compound	symmetry	theory	conduction-band effective mass [m_0]
C6H21Cl3N2	P21	ML-r2SCAN+rVV10	1.05
C₈H₈B₂F₄	P2₁/c	ML-r2SCAN+rVV10	2.8
MgBe₃Te₄	I4̄2m	ML-HSE06 with spin-orbit coupling where it matters, over all directions	0.37
Sc₃InO₆	R3	ML-DFT-r2SCAN	0.78